Rough figures, taken from calculations and perturbed at random

With approximate HSE06, we obtain for the C(Si)–Zr(Si) pair in α-quartz silica (remark: C_Si–Zr_Si(-2) has rearranged away from the named sites; the host may rearrange around C_Si–Zr_Si(-2)) a (-/2-) charge transition level above the VBM of 6.94 eV.